AuScSn [F4̄3m], europium substitutional on scandium by ML-r2SCAN with HSE06 band edges (remark: further charges may be stable) → charge-state transition level (+/0) referenced to the VBM 0.01 eV
Ag₂CdSiTeSe₃ [Cm, No. 8], In_{Cd} center by ML-HSE (remark: further charges may be stable) → charge-state transition level (+/0) referenced to the VBM 1.13 eV
Ca₄CuO₅ [C2/m, No. 12], V_{O} center by ML-r2SCAN with HSE06 band edges (remark: further charges may be stable) → charge-state transition level (+/0) referenced to the VBM 2.23 eV
LuTaO4 [C2/c], Zr on Lu's site by ML-r2SCAN with HSE06 band edges (remark: further charges may be stable) → charge-state transition level (+/0) referenced to the VBM 4.88 eV
BiIn₃S₄ [Cc, No. 9], F_{S} center by ML-r2SCAN+rVV10 with HSE06 band edges (remark: further charges may be stable) → charge-state transition level (+/0) referenced to the VBM 1.18 eV
BN [F-43m], Ge on B's site by ML-r²SCAN (remark: further charges may be stable) → charge-state transition level (+/0) referenced to the VBM 4.98 eV
Ag2SnTeSe2 [Cmc21], Nb on Sn's site by ML-r2SCAN+rVV10 with HSE06 band edges (remark: further charges may be stable) → charge-state transition level (+/0) referenced to the VBM 0.42 eV
Na₂MgSi₅O₁₂ pyroxene, Si_{Mg} center by ML-HSE (remark: further charges may be stable) → charge-state transition level (+/0) referenced to the VBM 4.75 eV
barium disilicate (BaSi₂O₅) [Pnma, No. 62], P_{Si} center by ML-r2SCAN with HSE06 band edges (remark: further charges may be stable) → charge-state transition level (+/0) referenced to the VBM 4.99 eV
magnesium diselenite (MgSe₂O₅) [Pbcn, No. 60], F_{O} center by ML-DD-RSH-CAM (remark: further charges may be stable) → charge-state transition level (+/0) referenced to the VBM 3.08 eV
magnesium selenide (MgSe) [F-43m, No. 216], Se_{Mg} center by ML-HSE (remark: further charges may be stable) → charge-state transition level (+/0) referenced to the VBM 1.03 eV
Li₂Mo₂S₇ [P-1, No. 2], V_{S} center by ML-HSE (remark: further charges may be stable) → charge-state transition level (+/0) referenced to the VBM 0.77 eV
MgSnAs₂ [I-42d, No. 122], Al_{Mg} center by ML-HSE (remark: further charges may be stable) → charge-state transition level (+/0) referenced to the VBM 1.29 eV
PdSiO₄ [C2/m, No. 12], Oᵢ center by ML-r2SCAN+rVV10 with HSE06 band edges (remark: further charges may be stable) → charge-state transition level (+/0) referenced to the VBM 1.05 eV
Cu2CdGeSe4 [Pmn21], Y on Ge's site by ML-HSE (remark: further charges may be stable) → charge-state transition level (+/0) referenced to the VBM 0.04 eV
scandium fluoride (ScF₃) [Pm-3m, No. 221], Mn_{Sc} center by ML-r2SCAN with HSE06 band edges (remark: further charges may be stable) → charge-state transition level (+/0) referenced to the VBM 3.32 eV
InSiO₃ [P-31m, No. 162], F_{O} center by ML-r2SCAN with HSE06 band edges (remark: further charges may be stable) → charge-state transition level (+/0) referenced to the VBM 3.52 eV
V₂SiSe₅ [P2₁/m, No. 11], B_{Si} center by ML-DD-RSH-CAM (remark: further charges may be stable) → charge-state transition level (+/0) referenced to the VBM 0.20 eV
magnesium germanide (Mg₂Ge) [Fm-3m, No. 225], Hᵢ center by ML-r2SCAN with HSE06 band edges (remark: further charges may be stable) → charge-state transition level (+/0) referenced to the VBM 0.36 eV
ZnAlO₂ [R-3m, No. 166], Mg_{Zn} center by ML-HSE (remark: further charges may be stable) → charge-state transition level (+/0) referenced to the VBM 0.11 eV
Y₃NS₃ [P2₁/c, No. 14], S_{N} center by ML-r2SCAN with HSE06 band edges (remark: further charges may be stable) → charge-state transition level (+/0) referenced to the VBM 2.86 eV
Ba₃Al₂F₁₂ [Pnnm, No. 58], Alᵢ center by ML-DD-RSH-CAM (remark: further charges may be stable) → charge-state transition level (+/0) referenced to the VBM 8.97 eV
Na₂TiO₃ [Pca2₁, No. 29], Na_{O} center by ML-HSE (remark: further charges may be stable) → charge-state transition level (+/0) referenced to the VBM 4.20 eV
Cs₂TlSb₇ [P-1, No. 2], Sr_{Sb} center by ML-r2SCAN with HSE06 band edges (remark: further charges may be stable) → charge-state transition level (+/0) referenced to the VBM 0.42 eV
ordered MoSe₀.₅S₁.₅ [P3m1, No. 156], Cl_{S} center by ML-HSE (remark: further charges may be stable) → charge-state transition level (+/0) referenced to the VBM 0.93 eV
LiMgAlP2 [P-4m2], Si on Mg's site by ML-HSE (remark: further charges may be stable) → charge-state transition level (+/0) referenced to the VBM 1.77 eV
MgAl2S4 [R-3m], Si on Mg's site by ML-DD-RSH-CAM (remark: further charges may be stable) → charge-state transition level (+/0) referenced to the VBM 2.13 eV
LiAuF4 [C2/c], O on F's site by ML-r2SCAN with HSE06 band edges (remark: further charges may be stable) → charge-state transition level (+/0) referenced to the VBM 0.83 eV
Li₂Si(CN₂)₃ [R-3c, No. 167], V_{N} center by ML-DD-RSH-CAM (remark: further charges may be stable) → charge-state transition level (+/0) referenced to the VBM 4.66 eV
GdSnTaO₆ [Pna2₁, No. 33], Gdᵢ center by ML-HSE (remark: further charges may be stable) → charge-state transition level (+/0) referenced to the VBM 4.77 eV
Na₂PbUS₄ [P2/m, No. 10], F_{S} center by ML-r2SCAN+rVV10 with HSE06 band edges (remark: further charges may be stable) → charge-state transition level (+/0) referenced to the VBM 1.42 eV